A fitted model's guesses for known or invented materials (not first-principles results):

ML-r²SCAN gives Ba2(SH)2BrCl (P3m1) a non-SOC r2SCAN band gap of 4.10 eV.
ML-r²SCAN gives HgAs2 (Pna21) a non-SOC r2SCAN band gap of 0.71 eV.
ML-r²SCAN predicts that VSi31O64 (C2) has a non-SOC r2SCAN band gap of 1.67 eV.
ML-r²SCAN predicts that monoclinic FeRhCO2F6 (C2) has a non-SOC r2SCAN band gap of 1.31 eV.
ML-r²SCAN predicts that triclinic Ca2Sc5Si6PO24 (P-1) has a non-SOC r2SCAN band gap of 4.99 eV.
ML-r²SCAN predicts that Fr2TiGeTeO6 (Immm) has a non-SOC r2SCAN band gap of 2.66 eV.
ML-r²SCAN gives monoclinic C12H13NO3 (P21) a non-SOC r2SCAN band gap of 3.52 eV.
ML-r²SCAN gives KLaCaCl6 (Aea2) a non-SOC r2SCAN band gap of 4.82 eV.
ML-r²SCAN predicts that triclinic C8H7F3O6SnS (P-1) has a non-SOC r2SCAN band gap of 3.45 eV.
ML-r²SCAN gives orthorhombic Rb2SrCl4 (Pbam) a non-SOC r2SCAN band gap of 5.61 eV.
ML-r²SCAN gives monoclinic RbIn3O5 (P2/m) a non-SOC r2SCAN band gap of 2.06 eV.
ML-r²SCAN gives triclinic Ca7MgGe8S21O3 (P1) a non-SOC r2SCAN band gap of 2.97 eV.
ML-r²SCAN gives orthorhombic C3H7LaO2 (P212121) a non-SOC r2SCAN band gap of 4.80 eV.
ML-r²SCAN gives monoclinic C15H16IVO3 (P21) a non-SOC r2SCAN band gap of 2.26 eV.
ML-r²SCAN predicts that monoclinic SrMnF5 (C2) has a non-SOC r2SCAN band gap of 1.94 eV.
ML-r²SCAN gives Cs3SbO4 (P2/c) a non-SOC r2SCAN band gap of 2.97 eV.
ML-r²SCAN predicts that rhombohedral Cs2Ca(CO3)2 (R-3) has a non-SOC r2SCAN band gap of 5.00 eV.
ML-r²SCAN predicts that Fr2TiCl6 (Fm-3m) has a non-SOC r2SCAN band gap of 2.58 eV.
ML-r²SCAN gives triclinic Ta3NbGa4W4S20 (P-1) a non-SOC r2SCAN band gap of 0.38 eV.
ML-r²SCAN gives monoclinic CdTi(VO4)2 (C2/m) a non-SOC r2SCAN band gap of 2.58 eV.
ML-r²SCAN predicts that triclinic Rb3Y2Br9 (P-1) has a non-SOC r2SCAN band gap of 4.43 eV.
ML-r²SCAN gives orthorhombic Sr3BPS7 (Pnma) a non-SOC r2SCAN band gap of 2.62 eV.
ML-r²SCAN predicts that rhombohedral C6H14Br6Si2Pt (R-3m) has a non-SOC r2SCAN band gap of 2.48 eV.
ML-r²SCAN predicts that trigonal ZrGeSiO6 (P312) has a non-SOC r2SCAN band gap of 4.44 eV.
ML-r²SCAN predicts that triclinic C41H35FeNP2 (P1) has a non-SOC r2SCAN band gap of 2.46 eV.
ML-r²SCAN predicts that orthorhombic Cs2Ag2GeS4 (Fddd) has a non-SOC r2SCAN band gap of 2.49 eV.
ML-r²SCAN gives Ba2SeI2 (R-3m) a non-SOC r2SCAN band gap of 3.17 eV.
ML-r²SCAN predicts that monoclinic KLiBe4Ag2F12 (C2/c) has a non-SOC r2SCAN band gap of 3.42 eV.
ML-r²SCAN predicts that C14H12N2O6Co (C2/c) has a non-SOC r2SCAN band gap of 1.66 eV.
ML-r²SCAN gives K4CdP2 (R-3m) a non-SOC r2SCAN band gap of 1.20 eV.
ML-r²SCAN gives trigonal Gd16Bi2Te4S11O21 (P3m1) a non-SOC r2SCAN band gap of 0.90 eV.
ML-r²SCAN predicts that monoclinic C6H5Cl2NaN4S (P21/c) has a non-SOC r2SCAN band gap of 3.43 eV.